Properties predicted by machine learning for possibly hypothetical materials

When the (10-11) surface of Ca2Zn15In2 in R-3m is calculated with an ML model of the study of adsorption in HSE06 (starting from r2SCAN's structures), the HSE06 adsorption energy of O is -0.4 eV.

When a Bi3AsO7(1-11) slab in P-1, No. 2 is calculated with an ML model of the study of adsorption in HSE06+D4 (starting from r2SCAN's structures), the ΔE_F* (HSE06+D4) is 1.3 eV.

When an Y5Si3H(010) slab in Cm, No. 8 is calculated with ML-r²SCAN, the energy of hydrogen adsorption with the regularized-restored SCAN (r²SCAN) functional is -1.0 eV.

When a Sc2Zr4Ru5Pt2(001) slab in I4/mmm, No. 139 is calculated with an ML model of the study of adsorption in HSE06+D4 (starting from r2SCAN's structures), the ΔE_O* (HSE06+D4) is -0.3 eV.

We ran ML-r²SCAN on a V2IrSi2(210) slab in P4/mbm, No. 127 and found that its energy of hydrogen adsorption with the regularized-restored SCAN (r²SCAN) functional is -0.8 eV.

When a Pt2Cd(116) slab in I4_1/amd, No. 141 is calculated with ML-r²SCAN, the energy of fluorine adsorption with the regularized-restored SCAN (r²SCAN) functional is 0.1 eV.

When the (0001) surface of Fe8Si16OsRh7 in P-62m is calculated with ML-r²SCAN, the adsorption energy of H2O calculated with the r²SCAN functional is -0.7 eV.

We ran an ML model of the study of adsorption in HSE06 (starting from r2SCAN's structures) on a Mo3Ru(110) slab in Pm-3n, No. 223 and found that its HSE06 adsorption energy of H is -0.9 eV.

We ran ML-RPBE on a Ni6AlSn(112) slab in P4/mmm, No. 123 and found that its ΔE_H (RPBE) is -0.7 eV.

When a Pt2BeAl(110) slab in Fm-3m, No. 225 is calculated with ML-RPBE, the ΔE_C (RPBE) is 3.2 eV.

We ran ML-r²SCAN on a Mg2Ir3O8(11-3) slab in C2/m, No. 12 and found that its energy of hydrogen adsorption with the regularized-restored SCAN (r²SCAN) functional is -1.1 eV.

We ran ML-RPBE on an InFe15Pd9(2-1-11) slab in P3_212, No. 153 and found that its ΔE_CH3* (RPBE) is 0.7 eV.